In$_4$Tc$_3$Ag$_3$BiRh [Fmmm] was studied in ML-r2SCAN, where its heat of formation equals 0.02 eV/atom. Within ML-r2SCAN, Rh2Pb3 [R-3c] is found to have a heat of formation of -0.08 eV/atom. NbVB$_4$ [P6/mmm] was studied in ML-r2SCAN, where its heat of formation equals -0.75 eV/atom. Within ML-r2SCAN, Y$_4$Nb$_3$In [P4/mmm] is found to have a heat of formation of -0.01 eV/atom.